These calculated values have been blurred a little, so none is exact.

For the barrier height for holes going from Cd0.75Mg0.25Se to Zn0.5625Mg0.4375Se for the CdxMg1−xSe (x = 0.75)/ZnxMg1−xSe (x = 0.5625) interface, (110) orientation, at the in-plane lattice constant of InP, the approximate HSE06 + spin-orbit coupling value is 0.33 eV.
Within the approximate HSE06 approximation, the complex binding energy (energy released on pairing) for neutral pair from neutral constituents for the In-P pair (InGa–PN) in wurtzite gallium nitride (P6_3mc, hexagonal) takes the value about -0.08 eV.
In the approximate HSE06 description of the Ge-La pair (GeAl–LaAl) in corundum (alumina), the (-1/+1) thermodynamic transition level above the valence band edge is 5.5 eV.
Approximate r2SCAN+rVV10 | the Sb(0001)/SrHfO3(001) interface (remark: this method failed a lab check: a work of adhesion's change between two substrates) | work of separation W_sep | about 0.67 J/m2
Using approximate PBE0, we find that the complex binding energy (energy released on pairing) for V_O (q = 0) + H_i (q = +1) -> (V_O–H_i) (q = +1) for the vacancy-H pair (V_O–H_i) in quartz-type germanium dioxide is about 0.43 eV.
Evaluating the impurity transfer energy from bulk GaN to bulk Al0.25Ga0.75N for Sn replacing Al or Ga at the interface of Al0.25Ga0.75N grown on GaN(0001) (2.85×10¹⁴ cm⁻²) with approximate r2SCAN gives 0.0 eV.
For the Mg-S pair (MgC–SC) in cubic diamond (carbon), the (-2/0) thermodynamic transition level above the valence band edge at the approximate HSE06 level of theory is about 4.9 eV.
